Formula, Symmetry, Case, Method, Result
Ti₂LaCa₂N₅, I4/mmm, (001) surface plane, ML-DFT (r2SCAN), surface energy γ 0.90 J/m2
BiMoO3, Pnma, -, ML-r2SCAN+U and HSE06, optical dielectric constant 7.52
V₂SrO₅, Amm2, -, ML-DFT (r2SCAN), predicted VBM–CBM gap 0.90 eV
Na₂CN₂, I4/mmm, -, ML-DFT (r2SCAN), optical dielectric constant 2.55